Predictions of a model fitted to DFT for materials that may not exist.

orthorhombic barium nickel fluoride (Cmc21, #36), (1 0 0) facet; ML-r2SCAN+U; predicted gap at face 4.39 eV
cubic Sr2CaTeO6 (Fm-3m, #225), (1 1 0) facet; ML-DFT-r2SCAN; predicted gap at face 2.87 eV
rhombohedral InAlO3 (R-3, #148), (0001) facet; ML-DFT-r2SCAN; predicted gap at face 3.02 eV
Mg2P2Se6 (C2/m), (001) surface; ML-r2SCAN+rVV10; predicted gap at face 2.35 eV
monoclinic SrBiO3, (1 0 -1) facet; ML-DFT-r2SCAN; predicted gap at face 0.65 eV
monoclinic KAlCr2O8 (C2/m, #12), (1 0 0) facet; ML-DFT-r2SCAN; predicted gap at face 2.03 eV
triclinic Gd2Cu(SO4)2(TeO3)2 (P-1, #2), (0 1 0) facet; ML-DFT-r2SCAN; predicted gap at face 1.59 eV
PbF2 (P212121), (001) surface; ML-DFT-r2SCAN; predicted gap at face 4.83 eV
orthorhombic Ni3Ta2O8 (Cmce, #64), (0 1 0) facet; ML-r2SCAN+U; predicted gap at face 2.96 eV
orthorhombic lanthanum titanium trioxide (Pnma, #62), (0 1 0) facet; ML-r2SCAN+U; predicted gap at face 0.57 eV
monoclinic Ba2InCo3O8 (C2/c, #15), (1 0 -1) facet; ML-r2SCAN+U; predicted gap at face 1.07 eV
Fe2ZrWO8 (Cmmm), (112) surface; ML-DFT-r2SCAN; predicted gap at face 1.84 eV
monoclinic Ba3PrCoOsO8 (C2/m, #12), (4 0 1) facet; ML-DFT-r2SCAN (remark: 4f levels left out); predicted gap at face 0.68 eV
orthorhombic Sr3AlAs3 (Pnma, #62), (1 0 0) facet; ML-DFT-r2SCAN; predicted gap at face 1.01 eV
orthorhombic Er2CdS4 (Pnma, #62), (1 0 0) facet; ML-DFT-r2SCAN (remark: 4f levels left out); predicted gap at face 2.44 eV
monoclinic Ba2P5S (P2/m, #10), (1 0 0) facet; ML-r2SCAN+rVV10; predicted gap at face 1.19 eV